Neural-network predictions (not calculations):

| Formula | Space group | System | Theory | Remark | Result |
|---|---|---|---|---|---|
| monoclinic Cr$_{4}$CuHoTa$_{3}$Zr$_{3}$ | P2/m | - | ML-r2SCAN | - | free-carrier plasma frequency 2.31 eV |
| cubic AgTlY$_{2}$(100) surface | Fm-3m | - | ML-BEEF-vdW, on RPBE's structures | - | CO adsorption energy (BEEF-vdW) -2.16 eV |
| LaO(NO3) | I-4 | - | ML-r2SCANh | - | ε(0) 9.1 |
| LaS on 4H-SiC(000-1) | - | - | ML-r2SCAN with HSE06 band edges | this method failed a lab check | Schottky barrier height for electrons 2.75 eV |
| tetragonal AlPt$_{9}$Sc$_{2}$ | P4/mmm | - | ML-r2SCAN | - | K$_{0}$ 227 GPa |
| triclinic Bi$_{6}$O$_{20}$SrV$_{4}$(02-3) surface | P-1 | - | ML-r2SCAN+U | - | IP 6.60 eV |
| In(101) on CaCO3(10−14) (calcite structure) | - | - | ML-r2SCAN+rVV10 with HSE06 band edges | - | Schottky barrier height for electrons 3.27 eV |
| Li3AsPH3O8 | P21/c | - | ML-r2SCAN | - | mean linear CTE at 300 K 17.1 ppm/°C |
| GeBi$_{2}$Se$_{4}$ homobilayer | - | - | ML-r2SCAN+rVV10 | this method failed a lab check | work of separation 0.302 J/m^2 |
| monoclinic PdSc$_{2}$Sn$_{3}$ | C2/c | - | ML-r2SCAN | - | free-carrier plasma frequency 2.95 eV |
| amorphous germanium-tellurium (57 at.% Ge and 43 at.% Te) | - | - | ML-r2SCAN with HSE06's shift | a learned potential made the glass; this method failed a lab check | estimated Tauc-plot optical bandgap 0.33 eV |
| sodalite-type Mg$_{4}$N$_{12}$P$_{6}$S | - | carbon-for-nitrogen substitution, in the growth that favours it most | ML-r2SCAN with HSE06 band edges | further charges may be stable | defect formation energy E^f for a mid-gap Fermi level 1.90 eV |
| rhombohedral AsBa$_{2}$Cl | R-3m | - | ML-r2SCAN+rVV10 | - | formation energy from the elements -2.03 eV per atom |
| ML zirconium diselenide supported on niobium(110) | - | - | ML-r2SCAN+rVV10 with HSE06 band edges | this method failed a lab check | Schottky barrier height for electrons 0.35 eV |
| hexagonal InPt$_{2}$Sn(11-20) surface | P6$_{3}$/mmc | - | ML-r2SCAN | - | E$_{vac}$ − E$_{F}$ 4.63 eV |
| a-Ta$_{22.7}$La$_{9.2}$Ca$_{4.8}$O$_{39.3}$N$_{24.1}$ | - | - | ML-r2SCAN+rVV10 | a learned potential made the glass | ρ 7.55 g/cm3 |
| orthorhombic K$_{9}$N$_{15}$O$_{5}$Rb$_{6}$Ti$_{10}$ | Pnma | - | ML-HSE06 | - | clamped-ion dielectric permittivity ε(∞) 4.09 |
| hexagonal LaRh$_{3}$Sn$_{2}$ | P6/mmm | - | ML-LDA | - | K$_{0}$ 156 GPa |
| rhombohedral C$_{3}$OSc$_{3}$Ta | R3m | - | ML-r2SCAN | - | estimated electronic band gap 0.00 eV |
| SrTaCN | P4/nmm | - | ML-r2SCAN+rVV10 | - | formation energy from the elements -0.89 eV per atom |
| orthorhombic Ba$_{2}$InLuO$_{5}$ | Pnma | fluorine-for-oxygen substitution | ML-HSE06 | further charges may be stable | ε(0/-1) − E$_{v}$ 3.26 eV |
| AgMg(110)/magnesium orthosilicate (100) (olivine type) stack | - | - | ML-r2SCAN+rVV10 | this method failed a lab check | work of separation 1.02 J/m^2 |
| a-In$_{15.2}$W$_{11.6}$Ga$_{4.3}$Al$_{2}$O$_{66.9}$ | - | - | ML-r2SCAN+rVV10 | a learned potential made the glass | formation energy per atom -2.09 eV per atom |
| U$_{3}$Mo$_{4}$PClO$_{22}$ | P2$_{1}$, no. 4 | - | ML-r2SCAN+D4 | - | estimated electronic band gap 1.69 eV |